Every entry in this file is a machine-learned estimate of what the listed functional would return, not a calculated or measured result. Some random noise has been added.

Within ML-r2SCAN+rVV10, the work of separation (relaxed separated slabs minus the joined interface, per unit area, with the impurity on its preferred side) for Al3Sc(111) deposited over B at a coverage of 0.58 ML on rhombohedral oxyfluoride-type YOF(0001) (remark: this method failed a lab check: a work of adhesion's change between two substrates) comes to about 0.5 J/m2.
The interfacial work of separation that ML-r2SCAN+rVV10 assigns to an overlayer of RuAl(110) on IrO2(110) (rutile structure) with an amount of F equivalent to 0.60 ML at the buried interface (remark: this method has passed no lab check, and failed one on pairs that react) is 1.59 J/m2.
Within the ML-r2SCAN approximation, the relaxed separation work (lower of the values for leaving the impurity on the film or on the substrate) for the Cu(111)/anti-rutile-type Ti2N(111) interface after the addition of O at a dose of 4.7e14 cm^-2 (remark: not checked against measurements) takes the value 1.25 J/m2.
The relaxed adhesion energy (work per area to split the interface, minimized over which surface keeps the impurity) for the Fe(110)/MoB(112) (α-MoB structure) boundary decorated with P at a dose of 1.0e15 cm^-2 (remark: not checked against measurements), according to ML-r2SCAN, is 2.4 J/m2.
Question: For the Cu(001)/shcherbinaite-type V2O5(001) interface with a sheet density of 9.8e14 H atoms per cm² (remark: this method failed a lab check: a work of adhesion's change between two substrates), what is the separation energy per unit area (after relaxation, impurity kept on the side that minimizes the energy) in ML-r2SCAN+rVV10? Answer: 0.66 J/m².
With exchange and correlation described by ML-r2SCAN, the work of separation (relaxed, with the impurity staying on whichever surface gives the lower energy) for the Cr(110)/NiGe(210) (MnP structure) interface after the addition of N at a coverage of 0.44 ML (remark: not checked against measurements) is about 1.7 J/m².
For reference, the ML-r2SCAN interfacial work of separation (both surfaces relaxed, impurity retained by the one that binds it more strongly) for a film of Al(001) on Al2O3(0001) (corundum structure) with Cr at a dose of 5.1e14 cm^-2 at the interface (remark: not checked against measurements) is 1.18 J/m2.
Property: interfacial work of separation; system: ζ-Fe2N-type Mo2C(111) coated with TiN(001), with F impurities at 6.1e14 cm⁻² at the boundary (remark: this method has passed no lab check, and failed one on pairs that react); ML-r2SCAN+rVV10 value: 1.2 J/m².
